Rough figures, taken from calculations and perturbed at random

At the approximate HSE06 level, a single F atom replacing O directly beside Zr occupying one Hf site in monoclinic HfO2 shows an equilibrium binding energy at the conduction band's bottom of 0.38 eV.
According to approximate HSE06, a nearest-neighbor pair of a F interstitial and Ge substituting for Ga in wurtzite GaN (remark: F_i can rearrange into a lower defect) has a binding energy in the neutral charge state of 3.58 eV.
According to approximate HSE06, the C_O-Si_Al pair in α-Al2O3 has a ε(+1/0) − E_V of 2.96 eV.
According to approximate HSE06, a complex of As in place of one Si atom and an As_Si substitution in 4H-SiC (remark: a level of As_Si–As_Si(0) may be missing) has a binding energy in the neutral charge state of 0.22 eV.
According to approximate HSE06, a single Sc atom replacing Hf and C substituting for O on neighbouring sites in HfZrO4 (space group Pc) (an ordered alloy) has an energy of the +2/+1 transition above the valence band top of 3.72 eV.
According to approximate HSE06, O at an interstitial site immediately neighbouring the H_i defect in silicon has a complex binding energy for total charge -1 of 0.5 eV.
According to approximate HSE06, a complex of Al at a Ga site and the O vacancy in beta-Ga2O3 (space group C2/m) (remark: Al_Ga–v_O(+2) has rearranged away from the named sites) has a binding energy evaluated at mid-gap of 0.25 eV.
According to approximate HSE06, one Li atom in an interstitial position as a nearest neighbour of Mg substituting for Si in quartz (SiO2) (space group P3221) (remark: the host may rearrange around Mg_Si(0)) has a neutral-state association energy of 6.73 eV.